Machine-learning estimates

According to ML-r2SCAN meta-GGA, the (110) V5SiSb2 surface (space group I4/mcm) has a vacuum work function of 4.51 eV. According to ML-r2SCAN meta-GGA, the (001) Sc2Ga3 surface (space group Cmcm) has a vacuum work function of 3.99 eV. At the ML-r2SCAN meta-GGA level, the (116) CaPdPtSi2 surface (space group I-4m2) shows a vacuum work function of 3.92 eV. At the ML-r2SCAN meta-GGA level, the (0001) Mn5Fe surface (space group P-3m1) shows a vacuum work function of 4.05 eV.